Estimates from a network trained on simulations for known or invented materials (not calculations)

[ML-r²SCAN] orthorhombic CaScSn2 (Amm2, No. 38): phonon-limited resistivity at 300 K = 50 μΩ cm
[ML-r2SCAN+rVV10] Os(0001)/rutile-structured SiO2(110) (remark: this method failed a lab check): work of separation = 1.2 J/m²
[ML-r²SCAN] orthorhombic CaCuScTeSe2 (Cmcm, No. 63): estimated band gap = 0.5 eV
[ML-HSE] monoclinic Bi2(SO4)(TeO3)2 (C2/c, No. 15), point defect N_{O} (remark: further charges may be stable): transition level above valence band (0/-1) = 1.5 eV
[ML-GGA-PBEsol] hexagonal YMgIn (P-62m, No. 189): phonon-limited resistivity at 300 K = 35 μΩ cm
[ML-r²SCAN] Ba2HgO2Cl2 (C2/m): formation energy = -2.4 eV/atom
[ML-r2SCAN+rVV10] glassy In35Sb29Te8Se28 (remark: a learned potential made the glass): formation energy = -0.2 eV/atom
[ML-r2SCAN+U+rVV10] monoclinic FeB2O4·2H2O (C2/c, No. 15), (100) slab, from the bulk band edges: ionization energy = 4.6 eV
[ML-r²SCAN] trigonal Sc3NiPd2 (P-3m1, No. 164): plasma frequency = 5.8 eV
[ML-HSE] Si18S35 (P1): estimated band gap = 3.2 eV
[an ML model of the study of adsorption in HSE06+D4 (starting from r2SCAN's structures)] triclinic LiIn5Cd4 (P-1, No. 2), (02-1) slab: adsorption energy of CO by HSE06+D4 = -0.4 eV
[ML-r2SCAN+rVV10] cubic USb (Pm-3m, No. 221) (remark: without LO-TO splitting): highest zone-center phonon frequency = 117 cm-1
[an ML model of the study of adsorption in HSE06 (starting from r2SCAN's structures)] orthorhombic SrTm2O4 (Pnma, No. 62), (001) slab: adsorption energy of CH3 by HSE06 = 1.5 eV
[ML-r²SCAN] HfS on amorphous ZrO2 (remark: a learned potential made the glass): unrelaxed work of separation = 2.8 J/m²
[ML-r2SCAN+rVV10] LiTlUS3 (Cmcm), temperature: 300: mean lattice thermal conductivity with one isotope of each element at 300 K by the Boltzmann equation in r2SCAN = 1.4 W/(m K)
[ML-r²SCAN] OsPt on amorphous Al2O3 (remark: a learned potential made the glass): unrelaxed work of separation = 1.4 J/m²
[ML-HSEsol] orthorhombic PdSr24B11Se24 (Pmmm, No. 47): formation energy = -1.6 eV/atom
[ML-r2SCAN+rVV10] tetragonal Tl2CdSnTe4 (I-42m, No. 121) (remark: without LO-TO splitting): highest zone-center phonon frequency = 191 cm-1
[ML-r2SCAN and r2SCAN+rVV10] orthorhombic AgScZrSe4 (Imma, No. 74): static dielectric constant = 27
[ML-r²SCAN] Mo host with Zr solute at T = 700 K: free energy of segregation to grain boundaries = -0.6 eV
[ML-GGA-PBEsol] TmPt (P63/mmc) (remark: 4f levels left out): estimated band gap = 0.0 eV
[ML-r²SCAN] orthorhombic Hf5GaC2N2 (Cmcm, No. 63): mean linear thermal expansion at 300 K = 7 ppm/K
[ML-HSE06+SOC] In0.875Ga0.125As0.625P0.375/InSb0.25As0.75 heterostructure, (001) orientation, at the in-plane lattice constant of InP (remark: this method failed a lab check): electron barrier from the first layer into the second = -0.1 eV
[ML-r²SCAN] monoclinic GdInO2 (C2/c, No. 15), T/K = 300: isotopically pure lattice thermal conductivity = 4 W/(m K)